Learned estimates of DFT results

We ran ML-DD-RSH-CAM on Ho3YO6 (space group No. 148) (remark: 4f levels left out) and found that its predicted band-gap energy is 7.31 eV.
When Sc4VTa7F8C4 (space group No. 162) is calculated with ML-DFT (r2SCAN), the G-modulus is 65 GPa.
We ran ML-DFT (r2SCAN) on CaSn(AsO4)2 (space group C2/c) and found that its CBM effective mass is 0.45 m0.
When Sr3CaP2Cl2 (space group No. 8) is calculated with ML-DFT (r2SCAN), the hole effective mass mh* is 3.7 m0.
We ran ML-hybrid DFT (HSE06) on HfTi5Te12 (space group No. 65) and found that its E_f is -0.84 eV per atom.
We ran ML-DD-RSH-CAM on O vacancy in Co3GaO6 (space group R-3) (remark: further charges may be stable) and found that its (1+/0) thermodynamic transition level above the valence band edge is 2.80 eV.
When Ca3LaY2Si2NiPd3 (space group No. 143) is calculated with ML-DFT (r2SCAN), the free-carrier plasma frequency is 2.20 eV.
When Sr2B2O5(001) deposited on CoF2(100) is calculated with ML-r2SCAN+rVV10 with HSE06 band edges, the hole barrier from Sr2B2O5 into CoF2 is -0.32 eV.
We ran ML-DFT (r2SCAN) on amorphous Mg64Sb26La10 oxynitride with 8% N (remark: a learned potential made the glass) and found that its energy of formation is -2.47 eV per atom.
When BeCdSiSn2As4P (space group P-1) is calculated with ML-r2SCANh (remark: without LO-TO splitting), the maximum zone-center phonon frequency (no LO-TO splitting) is 622 1/cm.
We ran ML-r2SCAN+rVV10 on Sn2Te(100) surface (space group No. 62) and found that its E_vac − EF is 4.33 eV.
When an amorphous SiO2–HfO2 dielectric stack incorporating a layer of Pm–Ba–O with cation fractions of 75% Pm and 25% Ba is calculated with ML-DFT (r2SCAN) (remark: a learned potential made the glass; this method failed a lab check; the HfO2 is largely crystalline), the ΔVt is -0.825 V.